Estimates for ideal, clean interfaces

## MgCu2-type HfMo2(100) grown on hexagonal close-packed Os(10-10)
surrogate r²SCAN+rVV10 results
interface separation energy: 5.7 J m⁻²